# Surrogate-model predictions for known or invented materials (not first-principles results)

Calculations on a (010)-oriented surface of Ni2Ga3Zn5Mg3La in #12 with ML-r²SCAN yield an E_vac − EF of 3.98 eV. Calculations on BiZr4AsP2 in #187 with ML-r²SCAN yield a K0 of 123 GPa. Calculations on diffusion of interstitial Zn in defect chalcopyrite zinc indium selenide (ion charge: 2, path: the easiest) with ML-HSE06 on a learned potential's paths yield a diffusion barrier of 1.09 eV. Calculations on Al2CaSr5O8F2 in #42 with ML-r²SCAN (remark: without LO-TO splitting) yield a maximum zone-center phonon frequency (no LO-TO splitting) of 780 cm⁻¹. With ML-r2SCAN+rVV10, we obtain for CrB-structured vanadium monoboride (111) with a rhodium(111) overlayer (remark: this method failed a lab check) an ideal work of separation of 5.27 J/m^2. Calculations on Pnma Ca3SiO(100) on P4mm BaTiO3(110), fit 2 with ML-r2SCAN+rVV10 (remark: this method failed a lab check) yield an ideal work of separation of 1.15 J/m^2. Calculations on a substitutional Fe impurity at the Al site (Fe_Al) in silver aluminum selenide in #122 with ML-HSE06 (remark: further charges may be stable) yield a donor level (+/0) above Ev of 0.01 eV. Calculations on the (20-1) surface of BaNi3Si2 in C2/m with ML-r²SCAN yield a surface energy of 1.05 J/m^2. With ML-r2SCAN+rVV10 with HSE06 band edges, we obtain for neodymium(0001) on zinc diselenide (100) (remark: this method failed a lab check; 4f levels left out) an electron Schottky barrier of 0.68 eV. Calculations on titanium silicon carbide (0001) on calcium titanium silicate (100) with ML-r2SCAN+rVV10 with HSE06 band edges (remark: this method failed a lab check) yield an electron Schottky barrier of 0.37 eV. Calculations on Cu2Sn2Te3 in R-3m with ML-r2SCAN+rVV10 yield a formation energy of -0.08 eV/atom. With ML-DD-RSH-CAM, we obtain for an O vacancy (V_O) in C19H15NO2S in #2 (remark: further charges may be stable) a donor level (+/0) above Ev of 0.92 eV. Calculations on AuPt3Sn4La3Ca in #25 with ML-r2SCAN, from the Fermi surface yield an average plasma frequency ωp of 2.80 eV. With ML-r²SCAN, we obtain for Hg in Cu at 850 K a segregation free energy at grain boundaries (ΔF_seg) of -0.51 eV. With ML-r2SCAN on a learned potential's paths, we obtain for Zn migration by the interstitial mechanism in Ca2YZn9Rh3 in C2/m (path: the easiest) a diffusion barrier of 0.38 eV. Calculations on Mg0.3125Zn0.6875O/In0.0625Al0.3125Ga0.625N on ZnO(0001) with ML-HSE06 + spin-orbit coupling (remark: this method failed a lab check) yield an Ec(In0.0625Al0.3125Ga0.625N) - Ec(Mg0.3125Zn0.6875O) of 0.06 eV.